ML-r2SCAN gives (Pr,Cs)Ox-inserted amorphous SiO₂/HfO₂ (inserted cations: 50% Pr, 50% Cs) (remark: a learned potential made the glass; this method failed a lab check; the HfO2 is largely crystalline) a ΔVt of -1.307 V.

ML-r2SCAN gives (Sr,Lu)Ox-inserted amorphous SiO₂/HfO₂ (inserted cations: 50% Sr, 50% Lu) (remark: a learned potential made the glass; this method failed a lab check; the HfO2 is largely crystalline) a ΔVt of -0.745 V.

ML-r2SCAN predicts that (Th,In)Ox-inserted amorphous SiO₂/HfO₂ (inserted cations: 75% Th, 25% In) (remark: a learned potential made the glass; this method failed a lab check; the HfO2 is largely crystalline) has a ΔVt of -0.303 V.

ML-r2SCAN predicts that (Mg,Mo)Ox-inserted amorphous SiO₂/HfO₂ (inserted cations: 50% Mg, 50% Mo) (remark: a learned potential made the glass; this method failed a lab check; the HfO2 is largely crystalline) has a ΔVt of -0.234 V.

ML-r2SCAN predicts that amorphous SiO2/HfO2 with an oxide layer of 50% Sm and 50% Ge (remark: a learned potential made the glass; this method failed a lab check; the HfO2 is largely crystalline) has a ΔVt of -0.264 V.

ML-r2SCAN predicts that (Li,U)Ox-inserted amorphous SiO₂/HfO₂ (inserted cations: 50% Li, 50% U) (remark: a learned potential made the glass; this method failed a lab check; the HfO2 is largely crystalline) has a ΔVt of -0.594 V.

ML-r2SCAN predicts that (Zr,Sr)Ox-inserted amorphous SiO₂/HfO₂ (inserted cations: 75% Zr, 25% Sr) (remark: a learned potential made the glass; this method failed a lab check; the HfO2 is largely crystalline) has a ΔVt of -0.417 V.

ML-r2SCAN gives (Na,Ga)Ox-inserted amorphous SiO₂/HfO₂ (inserted cations: 75% Na, 25% Ga) (remark: a learned potential made the glass; this method failed a lab check; the HfO2 is largely crystalline) a ΔVt of -1.212 V.

ML-r2SCAN gives amorphous SiO2/HfO2 with an oxide layer of 75% Ge and 25% Ga (remark: a learned potential made the glass; this method failed a lab check; the HfO2 is largely crystalline) a ΔVt of -0.006 V.

ML-r2SCAN gives (Lu,Sr)Ox-inserted amorphous SiO₂/HfO₂ (inserted cations: 75% Lu, 25% Sr) (remark: a learned potential made the glass; this method failed a lab check; the HfO2 is largely crystalline) a ΔVt of -0.497 V.

ML-r2SCAN gives amorphous SiO2/HfO2 with an oxide layer of 75% Pa and 25% Ge (remark: a learned potential made the glass; this method failed a lab check; the HfO2 is largely crystalline) a ΔVt of -0.207 V.